Task: estimate the ML-r2SCAN with HSE06's shift result for amorphous In23Se64S13 (remark: a learned potential made the glass; this method failed a lab check).
Answer: predicted Tauc optical gap 1.4 eV

Q: What does ML-r2SCAN meta-GGA give for Bi8MnNi6Rh2Si4 [C2/m, monoclinic]?
A: The predicted energy gap is 0.0 eV.

Task: estimate the ML-r2SCAN+rVV10 result for HfLaOxNy glass (Hf:La = 51:49, O:N = 88:12) (remark: a learned potential made the glass).
Answer: dens. 7.8 g/cm3

Task: estimate the ML-HSE06 + spin-orbit coupling result for the In0.1875Al0.8125As0.0625P0.9375/Ga0.75Al0.25As heterojunction, strained to In0.625Ga0.375P (001) (remark: this method failed a lab check).
Answer: band offset CBM(Al0.25Ga0.75As) − CBM(In0.1875Al0.8125As0.0625P0.9375) 0.2 eV

Task: estimate the ML model of a dielectric-dependent hybrid + spin-orbit coupling result for the AgNbO3/LaAlO3 heterojunction, strained to NdGaO3 (001) (remark: this method failed a lab check).
Answer: band offset VBM(AgNbO3) − VBM(LaAlO3) 1.0 eV

Task: estimate the ML-r2SCAN+rVV10 with HSE06 band edges result for the Li2CO3 (001)–TiN (001) interface.
Answer: n-type Schottky barrier 2.0 eV

Q: What does ML-HSE06 hybrid DFT give for the (100) facet of calcium aluminum arsenide Ca5Al2As6 [Pbam, orthorhombic] (from the bulk band edges)?
A: The valence band maximum below the vacuum level is 3.0 eV.

Task: estimate the ML model of a dielectric-dependent hybrid + spin-orbit coupling result for β-Al1.25In0.25Ga0.5O3/β-Al0.5In0.25Ga1.25O3 on β-Ga2O3(−201) (remark: this method failed a lab check).
Answer: band offset VBM(β-Al1.25In0.25Ga0.5O3) − VBM(β-Al0.5In0.25Ga1.25O3) -0.3 eV